Estimates for ideal, clean interfaces

{"compound": "trigonal HfTe2(0001)/cubic Mo3Ge(111)", "method": "estimated r2SCAN+rVV10", "W_sep [J/m²]": 1.64}
{"compound": "C15 ZrW2(110)/orthorhombic RuSb2(110)", "method": "estimated r2SCAN+rVV10", "remark": "this method failed a lab check: work of separation", "W_sep [J/m²]": 3.56}
{"compound": "K(110) on PdSi(111) (MnP structure)", "method": "estimated r2SCAN+rVV10", "remark": "this method has passed no lab check, and failed one on pairs that react", "W_sep [J/m²]": 1.26}
{"compound": "hexagonal WC(11-20)/tetragonal V3B2(100)", "method": "estimated r2SCAN+rVV10", "W_sep [J/m²]": 5.16}
{"compound": "tetragonal ZnSnAs2(110)/orthorhombic ScAlN2(110) [wurtzite (10-10)]", "method": "estimated r2SCAN+rVV10", "W_sep [J/m²]": 1.1}
{"compound": "C49 ZrSi2(010)/orthorhombic GeSe(100)", "method": "estimated r2SCAN+rVV10", "remark": "this method failed a lab check: work of separation", "W_sep [J/m²]": 1.94}
{"compound": "Im-3m Mo(100) on Fm-3m PbS(100)", "method": "estimated r2SCAN+rVV10", "remark": "this method failed a lab check: work of separation", "W_sep [J/m²]": 2.88}
{"compound": "hexagonal AlB2(10-11)/cubic TiC(100)", "method": "estimated r2SCAN+rVV10", "W_sep [J/m²]": 2.46}
{"compound": "Zn(0001) bonded to HfSiO4(101) (zircon structure)", "method": "estimated r2SCAN+rVV10", "remark": "this method failed a lab check: a work of adhesion's change between two substrates", "W_sep [J/m²]": 0.88}
{"compound": "tetragonal CuAl2(211)/bcc Ra(110)", "method": "estimated r2SCAN+rVV10", "W_sep [J/m²]": 1.52}
{"compound": "rock-salt GdSb(100)/β-Mo2N(001)", "method": "estimated r2SCAN+rVV10", "W_sep [J/m²]": 2.75}
{"compound": "Ir(111) bonded to CaMoO4(112) (scheelite structure)", "method": "estimated r2SCAN+rVV10", "remark": "this method failed a lab check: a work of adhesion's change between two substrates", "W_sep [J/m²]": 0.88}
{"compound": "Ir(111) bonded to BaO(001) (rock salt structure)", "method": "estimated r2SCAN+rVV10", "remark": "this method failed a lab check: a work of adhesion's change between two substrates", "W_sep [J/m²]": 0.95}
{"compound": "trigonal MgBr2(0001)/trigonal SrGeTeO6(0001)", "method": "estimated r2SCAN+rVV10", "W_sep [J/m²]": 0.28}
{"compound": "I4/m Nb5Te4(100) on P-3m1 Ge2As2Te5(0001)", "method": "estimated r2SCAN+rVV10", "remark": "this method failed a lab check: work of separation", "W_sep [J/m²]": 0.19}
{"compound": "hexagonal Ti(10-11)/hexagonal Pt2Si3(0001)", "method": "estimated r2SCAN+rVV10", "W_sep [J/m²]": 4.08}
{"compound": "rhombohedral InF3(10-14)/pyrochlore Gd2Sn2O7(110)", "method": "estimated r2SCAN+rVV10", "W_sep [J/m²]": 2.02}
{"compound": "bcc W(100)/antiperovskite Sr3BiN(110)", "method": "estimated r2SCAN+rVV10", "remark": "this method failed a lab check: work of separation", "W_sep [J/m²]": 1.15}
{"compound": "C40 NbGe2(10-10)/fcc Al(110)", "method": "estimated r2SCAN+rVV10", "W_sep [J/m²]": 3.13}
{"compound": "cubic CdS(110)/cubic RbI(110)", "method": "estimated r2SCAN+rVV10", "W_sep [J/m²]": 0.34}
{"compound": "orthorhombic Ag3PS4(010)/rhombohedral RbHoSe2(0001)", "method": "estimated r2SCAN+rVV10", "W_sep [J/m²]": 0.31}
{"compound": "tetragonal TaAs(001)/hexagonal Y5Ge3(10-10)", "method": "estimated r2SCAN+rVV10", "W_sep [J/m²]": 3.29}
{"compound": "hexagonal Re(0001)/orthorhombic Pd3S(111)", "method": "estimated r2SCAN+rVV10", "W_sep [J/m²]": 3.63}
{"compound": "tetragonal ZrS(001)/hexagonal Ti5Si3(10-10)", "method": "estimated r2SCAN+rVV10", "W_sep [J/m²]": 2.42}